ML estimates for possibly hypothetical materials

SrPt4Ga2 in P42/mnm, (110) surface by ML-RPBE → E_ads(S) from RPBE -1.38 eV
MgLaGe₂ in No. 63 by ML-r2SCAN meta-GGA → shear modulus 37.5 GPa
monolayer PbI2 on In(101) by ML-r²SCAN+rVV10 with HSE06 band edges (remark: this method failed a lab check) → Φ_Bn -0.26 eV
Hf₃Mg₂O₈ in No. 186, (101̄0) face by ML-r²SCAN+U → ionization energy 6.66 eV
KNbO₃–LaSc₀.₅Ga₀.₅O₃ heterointerface, pseudomorphic on K₀.₅Na₀.₅TaO₃(001) by an ML model of a dielectric-dependent hybrid + SOC (remark: this method failed a lab check) → VBO (KNbO₃ − LaGa₀.₅Sc₀.₅O₃) 0.07 eV
AuHgSeF in No. 51 by ML-r2SCAN meta-GGA (remark: without LO-TO splitting) → highest-frequency Γ mode without LO–TO splitting 328 cm^-1
ScCo contact on β-Ga₂O₃(2̄01) by ML-r²SCAN with HSE06 band edges (remark: this method failed a lab check) → Φ_Bn -0.37 eV
Pt₂PdLa₂ in No. 71 by ML-r2SCAN meta-GGA → electrical resistivity at 300 K 34.9 μΩ-cm
a-Sc₃₁.₄Y₅.₃Sr₄.₁O₅₉.₂ by ML-r2SCAN meta-GGA (remark: a learned potential made the glass) → dielectric constant κ (static) 18.9
Ga₈In₃Y₂₄Te in No. 225, (110) face by ML-r²SCAN+rVV10 → surface energy per unit area 1.30 J m-2
I41/amd Sn(100) on Im-3m Mo(111) by ML-r²SCAN+rVV10 (remark: this method failed a lab check) → W_sep 3.26 J m-2
GeSi4H2I in C2/m, (100) surface by ML-r2SCAN meta-GGA → ionization energy 5.16 eV
SnS2 in Pa-3, (511) surface by ML-r²SCAN+rVV10 → surface energy per unit area 0.27 J m-2
NaRhTe2 in P-3m1 by ML-r²SCAN+rVV10 → m_e* 0.35 m_0
Sr(BH₄)₂ (strontium borohydride) in No. 148 by ML-r²SCAN+rVV10 → effective mass of holes 2.04 m_0
Ru₄TiBi₂Ca in No. 166 by ML-r2SCAN meta-GGA → bulk modulus 146 GPa